LaIr5 on top of InP(001) | ML-r²SCAN with HSE06 band edges (remark: this method failed a lab check) | electron barrier 0.17 eV